Learned estimates of DFT results for known or invented materials (not first-principles results)

We ran ML-r2SCAN on Ru5Si3 [P63/mcm] and found that its direction-averaged coefficient of linear thermal expansion (CLTE) at 300 K is 7.6 ppm/K.

We ran ML-r²SCAN, quasi-harmonic to first order on AlCu2Sr2 [C2/c] and found that its mean linear thermal expansion coefficient at 300 K from r2SCAN is 16.9 ppm/K.

When TlGa3Sb4 [P-43m] is calculated with ML-r²SCAN+rVV10, the direction-averaged coefficient of linear thermal expansion (CLTE) at 300 K is 6.9 ppm/K.

We ran ML-r²SCAN, quasi-harmonic to first order on Mn9ScTa2 [R-3m] and found that its mean linear thermal expansion coefficient at 300 K from r2SCAN is 11.3 ppm/K.

We ran ML-r²SCAN+rVV10, quasi-harmonic to first order on BeIn4Sb4S [R3m] and found that its mean linear thermal expansion coefficient at 300 K from r2SCAN is 6.2 ppm/K.

We ran ML-r2SCAN on MgZn2Ge3O9 [I-4] and found that its direction-averaged coefficient of linear thermal expansion (CLTE) at 300 K is 2.7 ppm/K.

When AsZr [P63/mmc] is calculated with ML-r2SCAN, the direction-averaged coefficient of linear thermal expansion (CLTE) at 300 K is 8.6 ppm/K.

We ran ML-r²SCAN, quasi-harmonic to first order on CaGe3Ni5 [Pnma] and found that its mean linear thermal expansion coefficient at 300 K from r2SCAN is 12.4 ppm/K.

When C3Co2FeV6 [I-4m2] is calculated with ML-r²SCAN, quasi-harmonic to first order, the mean linear thermal expansion coefficient at 300 K from r2SCAN is 6.8 ppm/K.

When Ho3Mg3N7Te5 [R-3] is calculated with ML-r²SCAN, quasi-harmonic to first order, the mean linear thermal expansion coefficient at 300 K from r2SCAN is 9.9 ppm/K.

We ran ML-r²SCAN, quasi-harmonic to first order on AuPd2 [I4/mmm] and found that its mean linear thermal expansion coefficient at 300 K from r2SCAN is 13.4 ppm/K.

We ran ML-r2SCAN on Ga9N14VY4 [P63/mmc] and found that its direction-averaged coefficient of linear thermal expansion (CLTE) at 300 K is 5.9 ppm/K.

We ran ML-r2SCAN on defect spinel O8Ti3Zn2 and found that its direction-averaged coefficient of linear thermal expansion (CLTE) at 300 K is 5.7 ppm/K.

When IrRh2Si9Tb6 [P63/mmc] is calculated with ML-r²SCAN, quasi-harmonic to first order, the mean linear thermal expansion coefficient at 300 K from r2SCAN is 8.9 ppm/K.

When BaNi2O3 [Cmmm] is calculated with ML-r2SCAN, the direction-averaged coefficient of linear thermal expansion (CLTE) at 300 K is 11.6 ppm/K.

When Al10C8Ga5Os [C2/m] is calculated with ML-r²SCAN, quasi-harmonic to first order, the mean linear thermal expansion coefficient at 300 K from r2SCAN is 6.7 ppm/K.